| formula | functional | remark | electron barrier [eV] |
|---|---|---|---|
| NiSi2(111) contact to 1L antimonene | ML-r2SCAN+rVV10 with HSE06 band edges | this method failed a lab check | 0.89 |
| Pd(111) contact to 1L h-BN | ML-r2SCAN+rVV10 with HSE06 band edges | this method failed a lab check | 3.26 |
| monolayer WSSe (S side down) on V(110) | ML-r2SCAN+rVV10 with HSE06 band edges | this method failed a lab check | 0.73 |
| monolayer GaSe on Bi(0001) | ML-r2SCAN+rVV10 with HSE06 band edges | this method failed a lab check | 0.64 |